Learned estimates of DFT results for possibly hypothetical materials (not calculations)

O24 Pt3 S6 Si1 (space group #146), at 300 kelvin / ML-r2SCAN / median lifetime of the phonons responsible for heat conduction: 5 ps